Machine-learning estimates, not calculations

| Formula | Method | Remark | Result |
|---|---|---|---|
| Pt(111) in contact with VB(111) (CrB type) | ML-predicted r²SCAN+rVV10 | this method has passed no lab check, and failed one on pairs that react | interface separation energy 4.87 J m-2 |
| cubic Pd16S7(110) on a cubic TiRu(100) substrate | ML-predicted r²SCAN+rVV10 | - | work of separation per unit area 4.62 J m-2 |
| Ir(001) in contact with NaCl(001) (rock salt type) | ML-predicted r²SCAN+rVV10 | this method failed a lab check: a work of adhesion's change between two substrates | interface separation energy 0.55 J m-2 |
| Ni(111) on In2O3(11−20) (corundum structure) | ML-predicted r²SCAN+rVV10 | this method failed a lab check: a work of adhesion's change between two substrates | interface separation energy 1.8 J m-2 |
| tetragonal HfSiS(001) on an orthorhombic MoP2(021) substrate | ML-predicted r²SCAN+rVV10 | - | work of separation per unit area 0.51 J m-2 |
| CrB-type NiB(110) on a tetragonal Mo5Si3(100) substrate | ML-predicted r²SCAN+rVV10 | - | work of separation per unit area 4.23 J m-2 |
| cubic Laves phase LuIr2(100) on a pyrite-type PdAs2(100) substrate | ML-predicted r²SCAN+rVV10 | - | work of separation per unit area 2.9 J m-2 |
| orthorhombic Ag3AsS4(010) on a rhombohedral NaYS2(0001) substrate | ML-predicted r²SCAN+rVV10 | - | work of separation per unit area 0.44 J m-2 |
| tetragonal Sn(110) on a TaN(10-11) (P-6m2) substrate | ML-predicted r²SCAN+rVV10 | - | work of separation per unit area 3 J m-2 |
| hexagonal LaZn5(10-10) on a tetragonal BaTiO3(100) substrate | ML-predicted r²SCAN+rVV10 | this method failed a lab check: work of separation | work of separation per unit area 2.36 J m-2 |
| tetragonal Ni2B(101) on a hexagonal NdGa2(10-11) substrate | ML-predicted r²SCAN+rVV10 | - | work of separation per unit area 3.26 J m-2 |
| bct In(101) on a tetragonal BiOBr(001) substrate | ML-predicted r²SCAN+rVV10 | this method failed a lab check: work of separation | work of separation per unit area 0.3 J m-2 |